Machine-learning estimates, not calculations

| crystal | space group | system | theory | migration barrier [eV] |
|---|---|---|---|---|
| HfO2 | P21/c | As migration by the vacancy mechanism, monoclinic, on O's site, paired with a vacancy of O, charge +1 | estimated HSE06 | 2.87 |